Machine-learning estimates, not calculations

estimated r2SCAN+rVV10 predicts that MnP-structured NiGe(111) covered by Mo(110) (remark: this method has passed no lab check, and failed one on pairs that react) has a work of separation W_sep of 4.13 J/m².

estimated r2SCAN+rVV10 gives B1 NdTe(100) on top of orthorhombic ZnCl2(110) (remark: this method failed a lab check: work of separation) a work of separation W_sep of 0.77 J/m².

estimated r2SCAN+rVV10 predicts that hexagonal WN(10-12) on top of face-centered cubic Au(100) has a work of separation W_sep of 3.86 J/m².

estimated r2SCAN+rVV10 predicts that Pm-3m Ba3SnO(100) on P21212 Pd7Se4(010) has a work of separation W_sep of 2.18 J/m².

estimated r2SCAN+rVV10 predicts that hexagonal Be(0001) on top of CuAu-I-type MnPt(110) has a work of separation W_sep of 3.78 J/m².

estimated r2SCAN+rVV10 gives delafossite PtCoO2(0001) on top of cubic BaTe(100) (remark: this method failed a lab check: work of separation) a work of separation W_sep of 2.37 J/m².

estimated r2SCAN+rVV10 predicts that cubic PrB6(111) on top of tetragonal Ta2Si(112) has a work of separation W_sep of 3.33 J/m².

estimated r2SCAN+rVV10 gives rhombohedral Ni3C(01-12) on top of cubic FeCo(110) a work of separation W_sep of 4.07 J/m².

estimated r2SCAN+rVV10 predicts that cubic LaPt2(111) on top of cubic CoAl(100) has a work of separation W_sep of 4.13 J/m².

estimated r2SCAN+rVV10 predicts that R-3m BaNiF6(11-20) on I-42d CuAlS2(101) has a work of separation W_sep of 0.77 J/m².

estimated r2SCAN+rVV10 gives hexagonal SrCuAs(10-10) on top of orthorhombic perovskite BaPbO3(100) a work of separation W_sep of 1.56 J/m².

estimated r2SCAN+rVV10 gives Cmcm FeAl6(100) on I41/amd HfSiO4(101) (remark: this method failed a lab check: work of separation) a work of separation W_sep of 1.86 J/m².

estimated r2SCAN+rVV10 gives tetragonal Pd4S(001) on top of cubic ZnS(100) (remark: this method failed a lab check: work of separation) a work of separation W_sep of 2.37 J/m².

estimated r2SCAN+rVV10 gives cubic HoTl(110) on top of tetragonal AlInAs2(100) [zincblende (110)] (remark: this method failed a lab check: work of separation) a work of separation W_sep of 1.55 J/m².

estimated r2SCAN+rVV10 gives SnO2-terminated cubic perovskite-structured BaSnO3(001) covered by Pd(001) (remark: this method failed a lab check: a work of adhesion's change between two substrates) a work of separation W_sep of 1.88 J/m².

estimated r2SCAN+rVV10 gives CsCl-type YbPd(111) on top of bct In(101) a work of separation W_sep of 2.43 J/m².